Properties predicted by machine learning for materials that may not exist:

We ran ML-r2SCAN+rVV10 with HSE06 band edges on CuPd(110) deposited on HfO2(110) (polar orthorhombic hafnia type) and found that its electron barrier is 3.21 eV.
When Cu(001) deposited on rock salt-type SrO(001) is calculated with ML-r2SCAN+rVV10 with HSE06 band edges, the electron barrier is 2.20 eV.
When Pb(001) on LiYF4(112) (scheelite structure) is calculated with ML-r2SCAN+rVV10 with HSE06 band edges, the electron barrier is 3.77 eV.
We ran ML-r2SCAN+rVV10 with HSE06 band edges on Cd(0001) on AlN(11−20) (wurtzite structure) and found that its electron barrier is 2.71 eV.
When Na(110) deposited on rock salt-type NaF(110) is calculated with ML-r2SCAN+rVV10 with HSE06 band edges, the electron barrier is 1.67 eV.
When Rh(001) deposited on rutile-type MgF2(101) is calculated with ML-r2SCAN+rVV10 with HSE06 band edges, the electron barrier is 3.67 eV.
When V(110) on YAlO3(100) (orthorhombic perovskite structure) is calculated with ML-r2SCAN+rVV10 with HSE06 band edges, the electron barrier is 2.53 eV.
We ran ML-r2SCAN+rVV10 with HSE06 band edges on Pb(111) deposited on zabuyelite-type Li2CO3(001) and found that its electron barrier is 3.43 eV.
When Ir(001) deposited on β-YF3-type YF3(111) is calculated with ML-r2SCAN+rVV10 with HSE06 band edges, the electron barrier is 4.84 eV.
We ran ML-r2SCAN+rVV10 with HSE06 band edges on Ir(111) deposited on litharge-type SnO(001) and found that its electron barrier is -0.08 eV.
We ran ML-r2SCAN+rVV10 with HSE06 band edges on In(101) deposited on rock salt-type NaF(110) and found that its electron barrier is 2.86 eV.
When Os(0001) deposited on TiO2(110) (brookite type) is calculated with ML-r2SCAN+rVV10 with HSE06 band edges, the electron barrier is 0.59 eV.
We ran ML-r2SCAN+rVV10 with HSE06 band edges on Ni(001) deposited on ilmenite-type ZnTiO3(10−14) and found that its electron barrier is 1.45 eV.
We ran ML-r2SCAN+rVV10 with HSE06 band edges on Co(0001) on Ga2O3(11−20) (corundum structure) and found that its electron barrier is 0.89 eV.
We ran ML-r2SCAN+rVV10 with HSE06 band edges on Bi(0001) deposited on wolframite-type InTaO4(010) and found that its electron barrier is 2.14 eV.
We ran ML-r2SCAN+rVV10 with HSE06 band edges on Cu(001) deposited on ZrO2(001) (tetragonal zirconia type) and found that its electron barrier is 1.12 eV.